A machine-learned model estimated all of the following values to approximate the stated functional; they are not calculations or measurements. Some random noise has been added.

Next is Mo at an interstitial site directly beside N at a site normally held by O in anatase TiO2, where surrogate HSE06 puts the binding energy (cost of moving the two defects far apart, all species neutral) at 3.2 eV.
With exchange and correlation described by surrogate HSE06, the defect-defect binding energy for the 1NN complex of Al on the In sublattice with an extra H atom between lattice sites in InP (F-43m) (remark: all defects neutral) is 0.7 eV.
Evaluating the binding energy (drop in energy from two distant neutral defects to one neutral pair) for the W-on-N substitution adjacent to the Ni interstitial in orthorhombic Si2N2O with surrogate HSE06 gives about 4.2 eV.
The pair binding energy (energy of the isolated neutral defects minus that of the neutral pair) that surrogate HSE06 assigns to one Ba atom in place of a host Si atom immediately neighbouring the Au_i defect in α-quartz SiO2 is 3.9 eV.
Density functional theory with surrogate HSE06 puts the pair binding energy for a single Au interstitial as a nearest neighbour of the H-on-As substitution in zinc-blende BAs (remark: all defects neutral) at 4.74 eV.
For a complex of substitutional Bi on the S site and one Cl atom in place of a host S atom at nearest-neighbour separation in ZnS, the binding energy (neutral pair relative to its separate neutral parts, positive if bound) expected from surrogate HSE06 is 2.5 eV.
This section concerns a single S interstitial and Cr substituting for Hf in adjacent positions in the HfO2 (P21/c) lattice, whose binding energy (cost of moving the two defects far apart, all species neutral) in surrogate HSE06 is 1.8 eV.
In the surrogate HSE06 description of a defect pair in rock-salt MgO with one Pt atom in place of a host Mg atom next to interstitial Cr, the binding energy (drop in energy from two distant neutral defects to one neutral pair) is 4.59 eV.
Method: surrogate HSE06; property: pairing energy (isolated neutral defects minus neutral pair, positive if bound); structure: the 1NN complex of the V_Se defect with Be occupying one W site in bulk 2H-WSe2; value: 1.26 eV.
With surrogate HSE06, the pairing energy (isolated neutral defects minus neutral pair, positive if bound) for Pd on the B sublattice paired with an empty B lattice site at nearest-neighbour distance in BAs is 3.3 eV.
[surrogate HSE06] The pair binding strength (energy by which the neutral pair lies below its separate neutral constituents) for a complex of one Te atom in place of a host Se atom and substitutional Ga on the Zn site at nearest-neighbour separation in ZnSe (F-43m) is 0.57 eV.
We consider the first-neighbour pair formed by one Nb atom in an interstitial position and Ga at a site normally held by Al in zinc-blende AlAs (remark: all defects neutral), for which the surrogate HSE06 pair binding energy is 0.8 eV.
Our surrogate HSE06 estimate of the complex binding energy (sum of the two neutral formation energies minus that of the neutral pair) for zinc-blende AlAs with La substituting for Al sitting right next to substitutional C on the As site is about 1.2 eV.
If you need the neutral-pair binding energy for a pair of adjacent defects in zinc-blende GaSb comprising Zr occupying one Ga site and O on the Sb sublattice, surrogate HSE06 gives 1.67 eV.
